Estimates, from a fitted model

# ML-estimated thermal conductivity [W/mK]; ML-estimated rigidity modulus [GPa]; ML-estimated Young's modulus [GPa]; ML-estimated volume per atom V₀ [Å³]; ML-estimated formation energy [eV/atom]
ScCoSb 4.63 59 154 18.05 -0.75
MgTa2N4 (#148) 7.6 99 252 11.96 -1.19
NbCu3Se0.3S3.7 3.19 25.8 64 20.4 -0.70
RbGa2I7 0.457 5.1 13.2 42.6 -0.84
KLu7S11 (Cmce) 2.13 29.9 77 24.0 -2.22
Hg(GaTe2)2 1.26 18.5 46.5 31.0 -0.38
Cd0.1Zn0.9Se 5.2 26.6 71 23.3 -0.85
MnBiSO (#129) 3.10 27.9 71 18.40 -1.06
Rb3GdCl6 0.96 8.3 21.5 34.2 -2.41
NaY0.64Lu0.36F4 3.52 33.3 84 12.65 -4.01
cadmium germanium nitride 21.0 76 195 13.06 -0.13
CsMgB2H9 1.94 9.3 22.8 12.21 -0.33
Mg8Sn3Si 3.84 36.6 82 24.6 -0.26
PdSbTm (F-43m) 3.13 47.3 121 22.5 -1.19
Rb2NaErF6 1.60 21.7 53 17.07 -3.61
AlTbGe 19.6 53 131 20.4 -0.70
Sc8NbS8 (#225) 16.2 62 153 17.40 -2.01
Zn3InSb3 2.63 26.6 68 26.5 -0.12
GeS1.4Se0.6 3.21 11.6 28.8 25.8 -0.43
Na2In8O13 5.4 56 147 12.51 -1.90
CuBiSF2 0.92 27.9 70 16.13 -1.42
Sn3GeH8 (#225) 3.10 10.2 25.8 15.42 0.18
Be0.09TeCd0.91 2.02 15.2 40.3 32.2 -0.49
TlPS2 (#14) 1.14 9.7 24.4 25.0 -0.33